Estimates for ideal, clean interfaces

Q: What does ML-estimated r2SCAN+rVV10 give for the AlNbO₄(20-1) (C2/m)/HfO₂(010) (Pbca) interface?
A: The work of interfacial separation is 1.23 J/m2.

Q: What does ML-estimated r2SCAN+rVV10 give for the HfRu(100) (Pm-3m)/Ba₃P₁₄(010) (P2₁/c) interface (remark: this method failed a lab check: work of separation)?
A: The work of interfacial separation is 3.02 J/m2.

Q: What does ML-estimated r2SCAN+rVV10 give for the W(100) (Im-3m)/LaNi₂(100) (Fd-3m) interface?
A: The work of interfacial separation is 4.07 J/m2.

Task: estimate the ML-estimated r2SCAN+rVV10 result for the PtGe(001) (Pnma)/MgF₂(100) (P4₂/mnm) interface (remark: this method failed a lab check: work of separation).
Answer: work of interfacial separation 0.25 J/m2

Task: estimate the ML-estimated r2SCAN+rVV10 result for the MgTa₂O₆(100) (P4₂/mnm)/SrMg₂Sb₂(10-11) (P-3m1) interface.
Answer: work of interfacial separation 0.64 J/m2

Q: What does ML-estimated r2SCAN+rVV10 give for the TiRe(100) (Pm-3m)/Ti₃InN(100) (Pm-3m) interface?
A: The work of interfacial separation is 5.28 J/m2.

Task: estimate the ML-estimated r2SCAN+rVV10 result for the Ti(10-10) (P6₃/mmc)/YCu₅(11-21) (P6/mmm) interface.
Answer: work of interfacial separation 3.68 J/m2

Q: What does ML-estimated r2SCAN+rVV10 give for the K₂MgH₄(001) (I4/mmm)/AgAuF₄(100) (I4/mcm) interface?
A: The work of interfacial separation is 0.8 J/m2.

Q: What does ML-estimated r2SCAN+rVV10 give for NiAl(110) on AlF3(11−20) (rhombohedral trifluoride structure) (remark: this method failed a lab check: a work of adhesion's change between two substrates)?
A: The work of separation (WoS) is 0.52 J/m2.

Task: estimate the ML-estimated r2SCAN+rVV10 result for the W(110) (Im-3m)/TiIr₃(100) (Pm-3m) interface.
Answer: work of interfacial separation 6.29 J/m2

Q: What does ML-estimated r2SCAN+rVV10 give for P4/mbm Mo3B2(201) on Imma Zn2SnO4(010) [spinel (110)] (remark: this method failed a lab check: work of separation)?
A: The work of interfacial separation is 3.18 J/m2.

Q: What does ML-estimated r2SCAN+rVV10 give for the ZrC(100) (Fm-3m)/MoO₃(100) (Pnma) interface (remark: this method failed a lab check: work of separation)?
A: The work of interfacial separation is 1.03 J/m2.

Task: estimate the ML-estimated r2SCAN+rVV10 result for the SrPd₅(10-10) (P6/mmm)/SrMoO₄(001) (I4₁/a) interface (remark: this method failed a lab check: work of separation).
Answer: work of interfacial separation 0.88 J/m2

Task: estimate the ML-estimated r2SCAN+rVV10 result for the Ta₅Ge₃(110) (I4/mcm)/FeNi₃(100) (Pm-3m) interface.
Answer: work of interfacial separation 5.1 J/m2

Task: estimate the ML-estimated r2SCAN+rVV10 result for the Sc₂O₂S(0001) (P6₃/mmc)/Li₃Sb(111) (Fm-3m) interface.
Answer: work of interfacial separation 0.74 J/m2

Q: What does ML-estimated r2SCAN+rVV10 give for the GaS(0001) (P6₃/mmc)/CuAlS₂(101) (I-42d) interface?
A: The work of interfacial separation is 0.18 J/m2.

Task: estimate the ML-estimated r2SCAN+rVV10 result for the PaN(100) (Fm-3m)/ZnSiAs₂(100) (I-42d) interface (remark: this method failed a lab check: work of separation).
Answer: work of interfacial separation 1.23 J/m2

Task: estimate the ML-estimated r2SCAN+rVV10 result for the Sc₅Ge₃(0001) (P6₃/mcm)/Ti₂AlC(0001) (P6₃/mmc) interface.
Answer: work of interfacial separation 3.4 J/m2

Task: estimate the ML-estimated r2SCAN+rVV10 result for P42/mnm Bi2MgO6(110) on P4mm BaTiO3(110).
Answer: work of interfacial separation 1.71 J/m2

Q: What does ML-estimated r2SCAN+rVV10 give for the Mg(10-11) (P6₃/mmc)/Cu(111) (Fm-3m) interface?
A: The work of interfacial separation is 2.32 J/m2.

Task: estimate the ML-estimated r2SCAN+rVV10 result for the Cu(111) (Fm-3m)/HfH₂(101) (I4/mmm) interface.
Answer: work of interfacial separation 2.61 J/m2

Task: estimate the ML-estimated r2SCAN+rVV10 result for the Sr₂NI(10-14) (R-3m)/AlN(11-20) (P6₃mc) interface.
Answer: work of interfacial separation 1.03 J/m2

Task: estimate the ML-estimated r2SCAN+rVV10 result for Fm-3m Co2MnGa(110) on Fm-3m Ir(110).
Answer: work of interfacial separation 5.33 J/m2

Task: estimate the ML-estimated r2SCAN+rVV10 result for Fm-3m NiSi2(111) on Cmcm ZrSi2(001).
Answer: work of interfacial separation 2.2 J/m2